compound, method, remark, result
Si–Hf0.8Si0.2O1.2 interface, ML-r2SCAN with hybrid band edges, a learned potential made the glass; this method failed a lab check, conduction-band offset ΔEc (Hf0.8Si0.2O1.2 minus Si) 1.60 eV
monolayer MoTe2–B0.7Si0.3ON0.43 interface, ML-r2SCAN with hybrid band edges, a learned potential made the glass; this method failed a lab check, conduction-band offset ΔEc (B0.7Si0.3O1N0.43 minus MoTe2) 2.56 eV